Surrogate-model predictions for known or invented materials (not simulated directly).

When the interface of PbSnO3 with CaSnO3 grown on PrScO3(001) is calculated with an ML model of a dielectric-dependent hybrid with spin–orbit coupling (remark: this method failed a lab check), the conduction band offset Ec(CaSnO3) − Ec(PbSnO3) is 0.32 eV.
We ran an ML model of a dielectric-dependent hybrid with spin–orbit coupling on the interface of β-Ga0.5Al1.5O3 with β-Al0.5In0.25Ga1.25O3 grown on β-Al0.25Ga1.75O3(−201) (remark: this method failed a lab check) and found that its conduction band offset Ec(β-Al0.5In0.25Ga1.25O3) − Ec(β-Al1.5Ga0.5O3) is -0.97 eV.
We ran an ML model of a dielectric-dependent hybrid with spin–orbit coupling on the interface of PbZrO3 with Pb0.5Ba0.5ZrO3 grown on SrTiO3(001) (remark: this method failed a lab check) and found that its conduction band offset Ec(Ba0.5Pb0.5ZrO3) − Ec(PbZrO3) is 0.46 eV.
We ran an ML model of a dielectric-dependent hybrid with spin–orbit coupling on the interface of AgSbO3 with SrZrO3 grown on SrTiO3(001) (remark: this method failed a lab check) and found that its conduction band offset Ec(SrZrO3) − Ec(AgSbO3) is 3.88 eV.